Values estimated by a neural network.

Q: What does ML-r2SCAN with HSE06's shift give for amorphous Ge13Sb16Se71 (remark: a learned potential made the glass; this method failed a lab check)?
A: The estimated Tauc gap is 1.53 eV.

Q: What does ML-r²SCAN give for the (01-11) surface of SrCd2P2 (P-3m1)?
A: The surface energy is 0.52 J/m2.

Task: estimate the ML-r²SCAN result for tetragonal KTaSb₂ (P4/nmm).
Answer: shear modulus 11.2 GPa

Task: estimate the ML-r²SCAN result for the TcPt–a-HfO₂ interface (remark: a learned potential made the glass; this method failed a lab check).
Answer: effective work function 4.60 eV

Task: estimate the ML-r2SCAN+rVV10 result for amorphous WO₃/Al₂O₃/P₂O₅-doped ZnO (8.6 mol% WO₃, 6.5 mol% Al₂O₃ and 1.1 mol% P₂O₅) (remark: a learned potential made the glass).
Answer: density 5.46 g/cm³

Q: What does ML-r2SCAN with HSE06's shift give for a-Te₆₈Ge₂₄Si₈ (remark: a learned potential made the glass; this method failed a lab check)?
A: The estimated Tauc gap is 0.62 eV.

Task: estimate the ML-HSE result for Ca3GeTe4 (Cmcm).
Answer: estimated band gap 1.19 eV

Q: What does ML-r²SCAN give for Ta on BP(001)?
A: The interface energy is 0.82 J/m².

Task: estimate the ML-DD-RSH-CAM result for Fe on Ga's site in RbGaCr2O8 (C2/m) (remark: further charges may be stable).
Answer: transition level above valence band (0/-1) 4.05 eV

Task: estimate the ML-r2SCAN+rVV10 result for ZnWO₄(110) grown on cubic HfO₂(110) (remark: this method failed a lab check).
Answer: work of separation 2.10 J/m²

Task: estimate the ML-r2SCAN+rVV10 result for the (130) facet of orthorhombic RbLuMnSe₃ (Cmcm).
Answer: ionization energy 4.46 eV

Task: estimate the ML-GGA-PBEsol result for rhombohedral La₄Cu₃ (R3̄).
Answer: bulk modulus 46.4 GPa

Q: What does ML-r2SCAN with HSE06 band edges give for C(As) in cubic ordered GaAs₀.₈₇₅P₀.₁₂₅ (F4̄3m) (remark: further charges may be stable)?
A: The transition level above valence band (0/-1) is 0.03 eV.

Task: estimate the ML-r2SCAN and r2SCAN+rVV10 result for hexagonal In₄Al₂S₉ (P6₃cm).
Answer: static permittivity 13.1

Task: estimate the ML-r²SCAN result for rhombohedral BaGeSI (R3̄).
Answer: shear modulus 7.8 GPa

Task: estimate the ML-r²SCAN result for a-Fe₄₂B₃₆P₂₂ (remark: a learned potential made the glass).
Answer: density 5.83 g/cm³